All values below are estimates from a machine-learned model of what the named method would give, not calculations or measurements. Some random noise has been added.

Note that the ML-estimated HSE06 hybrid DFT binding energy (> 0 is attractive) for neutral defects for the Nb_i–Cu_i complex in Si-I is 1.0 eV.
ML-estimated HSE06 hybrid DFT binding energy (positive if they attract) (between neutral defects) for Re on Ge's site next to interstitial Fe in zinc-blende SiGe (F-43m, an ordered alloy): 1.7 eV.
Within ML-estimated HSE06 hybrid DFT, the association energy for neutral defects (positive if bound) for the Pd–Ta complex (Pd_{Si}–Taᵢ) in Si comes to 1.7 eV.
For the pairing energy (positive if bound) for neutral defects of substitutional Ag adjacent to a vanadium interstitial in α-germanium, ML-estimated HSE06 hybrid DFT yields 2.02 eV.
Our ML-estimated HSE06 hybrid DFT estimate of the Eb for neutral defects (energy released on pairing) for the Oᵢ-Pt(Ge) associate in α-germanium is about 0.48 eV.
Property: binding energy (positive if they attract) (between neutral defects); system: F on Si's site next to interstitial Nb in diamond cubic Si (Fd-3m); ML-estimated HSE06 hybrid DFT value: 2.6 eV.
In this work, the neutral-interstitial binding energy for the B4V cluster in Si after capturing one copper atom in an interstitial position at the ML-estimated HSE06 hybrid DFT level is 2.5 eV.
Q: What is the ML-estimated HSE06 hybrid DFT binding energy (positive if they attract) (between neutral defects) for the Li<sub>Ge</sub>-Cu<sub>Si</sub> complex in zinc-blende GeSi (F-43m, ordered alloy structure)? A: 1.49 eV.
Going by ML-estimated HSE06 hybrid DFT, the complex binding energy (neutral pair from neutral constituents, positive = bound) for the C-Br pair (C_i–Br_Si) in diamond cubic silicon should be 1.9 eV.
Within ML-estimated HSE06 hybrid DFT, the stepwise interstitial binding energy for the defect in diamond cubic Si (Fd-3m) made by adding interstitial ruthenium to the dopant-decorated vacancy Te2V (remark: all defects neutral) comes to 2.1 eV.
Note on Nb on a lattice site neighboring an interstitial F atom in Si-I: binding energy E_b (isolated defects minus complex) for neutral pair from neutral constituents with ML-estimated HSE06 hybrid DFT is 2.0 eV.
Turning to a complex of a substitutional Sr impurity at the Si site and a substitutional Pd impurity at the Si site in zinc-blende GeSi (ordered alloy structure), the ML-estimated HSE06 hybrid DFT binding energy (positive if they attract) (between neutral defects) amounts to 0.89 eV.
For the Eb (positive = bound) for neutral pair from neutral constituents of substitutional Co next to substitutional Zr in silicon-I, ML-estimated HSE06 hybrid DFT yields about 1.74 eV.
According to ML-estimated HSE06 hybrid DFT, the trap binding energy (last interstitial only, all species neutral, positive if trapped) for niobium at an interstitial site held at a vacant site bordered by one Te in substitutional positions in diamond cubic Si (Fd-3m) equals 3.0 eV.
The ML-estimated HSE06 hybrid DFT capture energy (drop in energy on adding one neutral interstitial to the neutral cluster) for the Cu_i defect attached to a monovacancy with four Zn substituted in its first shell in diamond-cubic Ge (Fd-3m, No. 227) is about 1.6 eV.
